Machine-learning estimates, not calculations

film of WC (11-20) [P-6m2] on TlSbTe₂ (0001) [R-3m]
functional: ML-predicted r²SCAN+rVV10
remark: this method failed a lab check: work of separation
separation work: 0.99 J/m2

film of In (101) [I4/mmm] on BaMoO₄ (001) [I4₁/a]
functional: ML-predicted r²SCAN+rVV10
remark: this method failed a lab check: work of separation
separation work: 0.41 J/m2